ML-r²SCAN+rVV10 gives Mg(0001) in contact with LaOBr(001) (matlockite type) (remark: this method failed a lab check) a work of separation of 0.19 J/m^2.
ML-DFT-r2SCAN gives amorphous Al62Si22Mo16 oxynitride with 20% N (remark: a learned potential made the glass) a static relative permittivity of 9.6.
ML-r²SCAN+rVV10 with HSE06 band edges gives ThCu2P2(0001) on a MoSe2(0001) substrate a valence band offset of ThCu2P2 with respect to MoSe2 of 0.71 eV.
ML-DFT-r2SCAN predicts that orthorhombic Ca5Ga6 (No. 65) has an unscreened plasma frequency ω_p from the r²SCAN functional of 3.21 eV.
an ML model of a dielectric-dependent hybrid+SOC gives the interface of KNbO3 with LaAl0.25In0.75O3, strained to LSAT (001) (remark: this method failed a lab check) a valence band offset of KNbO3 with respect to LaAl0.25In0.75O3 of -0.28 eV.
ML-r²SCAN+U gives monoclinic RaSnCrF7(111) (No. 13) a specific surface energy of 0.37 J/m^2.
ML-DFT-r2SCAN gives tetragonal Al7Mn (No. 123) (remark: without LO-TO splitting) a highest optical phonon frequency at Γ of 369 cm⁻¹.
ML-r²SCAN with hybrid band edges gives a film of a-Ge0.6Ga0.4O1.8 on ML WS2 (remark: a learned potential made the glass; this method failed a lab check) an electron barrier height of -0.11 eV.
ML-DFT-r2SCAN gives the 3C-SiC(100)–ZrB2 interface an energy per unit interface area of 2.82 J/m^2.
ML-DFT-r2SCAN gives monoclinic MgLa4Mo2GeBi(31-1) (No. 12) an E_vac − E_F of 3.04 eV.
ML-r²SCAN+rVV10 predicts that amorphous Ga0.9In0.1O1.5 (remark: a learned potential made the glass) has an elastic modulus of 118 GPa.
ML-DFT-r2SCAN gives rhombohedral AuMn3FeF11 (No. 161) a rigidity modulus of 22.0 GPa.
ML-r²SCAN+rVV10 gives monoclinic Ca4SnO5(110) (No. 12) a specific surface energy of 0.82 J/m^2.
ML-r²SCAN+rVV10 gives MgZnCdHg2Se5 (P21/m) a bulk elastic modulus of 54 GPa.
ML-r²SCAN+rVV10 gives amorphous Ti0.41Al0.22Hf0.22Ta0.15O1.965 (remark: a learned potential made the glass) an elastic modulus of 129 GPa.
ML-r²SCAN+rVV10 gives tetragonal BeGa2Se4(100) (No. 82) an ionisation energy of 5.99 eV.